Estimated by a model fitted to DFT

P21/m ZrTe3(001) on Pbcm CaNb2O4(100) / estimated r²SCAN+rVV10 (remark: this method failed a lab check: work of separation) / ideal work of separation 1.16 J m⁻²
C15 ScNi$_2$ (110) on cubic germanium (110) / estimated r²SCAN+rVV10 (remark: this method failed a lab check: work of separation) / ideal work of separation 3.33 J m⁻²